# Values estimated by a neural network for materials that may not exist (not first-principles results)

[ML-DFT (r2SCAN)] Mn₄O(221) in Cmce: electron work function = 3.96 eV
[ML-DFT-PBEsol] ScHf₂B₂(211) in P4/mbm: electron work function = 3.59 eV
[ML-DFT (r2SCAN)] Ge₃Au₂Bi(112̄0) in P3̄m1: electron work function = 4.41 eV
[ML-DFT (r2SCAN)] Zr₅TiN₆(0001) in P6₃/mcm: electron work function = 3.79 eV
[ML-DFT (r2SCAN)] rhodium monoboride (RhB) in Pnma, (001) surface plane: electron work function = 4.66 eV
[ML-r²SCAN+rVV10] BaPr₂Se₃(011̄1) in P3̄m1: electron work function = 2.28 eV
[ML-DFT-PBEsol] Ta₆GeSb(211) in Pm3̄: electron work function = 4.01 eV
[ML-DFT (r2SCAN)] V₂Mo₃(011̄8) in R3̄m: electron work function = 4.30 eV
[ML-DFT (r2SCAN)] Zr₄NiAs(001) in P4/mcc: electron work function = 4.07 eV
[ML-DFT (r2SCAN)] Fe2Pd3CuGa6 in P-3m1, (01-14) surface: electron work function = 4.68 eV
[ML-DFT (r2SCAN)] Ga3Nb15Sn2 in P-4m2, (110) surface: electron work function = 4.03 eV
[ML-DFT (r2SCAN)] ScIr₂(100) in Fd3̄m: electron work function = 4.26 eV